Surrogate-model predictions

crystal; space group; case; method; remark; result
rock-salt tantalum carbide; Fm-3m; migration of the In_Ta–V_Ta pair; estimated r²SCAN; -; migration barrier 4.93 eV
cubic gallium arsenide; -; Te dopant on an As site next to a La dopant on a Ga site; ML-predicted HSE06; -; pairing energy for (La_Ga-Te_As)^• formed from La_Ga^× + Te_As^• (energy released on pairing) 0.05 eV
monoclinic hafnium oxide; P2_1/c; interstitial H next to interstitial Cr; ML-estimated HSE06; -; pairing energy for neutral pair from neutral constituents (energy released on pairing) 2.16 eV
baddeleyite (zirconia); -; interstitial F next to a Na dopant on a Zr site; ML-predicted HSE06; shallow levels aren't counted; transition level ε(2−/4−) measured down from the CBM 2.82 eV
4H-silicon carbide; P6_3mc; Ge dopant on a Si site next to an As dopant on a C site; ML-HSE06; -; pairing energy for (As_C-Ge_Si)^• formed from As_C^• + Ge_Si^× (energy released on pairing) -0.09 eV
rutile tin dioxide; -; N dopant on an O site next to a N dopant on an O site; ML-predicted HSE06; -; pairing energy for (N_O-N_O)^•••• formed from N_O^× + N_O^•••• (energy released on pairing) 3.51 eV
wurtzite gallium nitride; -; Zn dopant on a Ga site next to a Ba dopant on a Ga site; ML-predicted HSE06; shallow levels aren't counted; transition level ε(0/−) measured down from the CBM 2.18 eV
zinc-blende Si0.5Ge0.5; -; interstitial Ni next to a Sb dopant on a Si site, chemically ordered alloy; ML-estimated HSE06; -; pairing energy for (Sb_Si-Ni_i)^• formed from Sb_Si^• + Ni_i^× (energy released on pairing) 0 eV
zinc-blende gallium phosphide; F-43m; migration of the O_P–V_P pair, 2+ charge state; estimated r²SCAN; -; migration barrier 2.65 eV
bixbyite indium oxide; -; Ca dopant on an In site next to an As dopant on an In site; estimated HSE06; shallow levels aren't counted; transition level ε(2+/+) measured from the VBM 0.21 eV
ordered Hf0.5Zr0.5O2; Pc; Sb dopant on a Zr site next to an As dopant on an O site, chemically ordered alloy; ML-HSE06; -; pairing energy for EF at midgap (energy released on pairing) 0.98 eV
hexagonal La2O3; P-3m1; Ag on La's site next to C on La's site; ML-HSE06; shallow levels aren't counted; transition level ε(+/0) measured down from the CBM 4.06 eV
beta-gallium oxide; -; Y dopant on a Ga site next to an Y dopant on a Ga site; ML-HSE06; -; pairing energy for neutral pair from neutral constituents (energy released on pairing) -0.02 eV
quartz (silica); P3_221; native O interstitial next to a Mg dopant on a Si site; surrogate HSE06; -; pairing energy for (Mg_Si-O_i)′′′′ formed from Mg_Si′′ + O_i′′ (energy released on pairing) -2.44 eV
IGZO (InGaZnO4); P2/m; Ga vacancy next to a Ga-on-Zn antisite, chemically ordered alloy; surrogate HSE06; shallow levels aren't counted; transition level ε(2+/+) measured from the VBM 0.13 eV
alpha-alumina; R-3c; native O interstitial next to a F dopant on an O site; ML-HSE06; shallow levels aren't counted; transition level ε(+/−) measured from the VBM 3.33 eV
diamond (carbon); -; interstitial Na next to a substitutional Si atom; surrogate HSE06; -; pairing energy for EF at midgap (energy released on pairing) -0.18 eV
CuAu-I ordered In0.5Ga0.5As; -; Re dopant on an In site next to a Re dopant on a Ga site, chemically ordered alloy; surrogate HSE06; -; pairing energy for (Re_Ga-Re_In)^• formed from Re_Ga^× + Re_In^• (energy released on pairing) 0.36 eV
zinc-blende InP; F-43m; Ge on In's site next to N on P's site; estimated HSE06; -; pairing energy for neutral pair from neutral constituents (energy released on pairing) -0.09 eV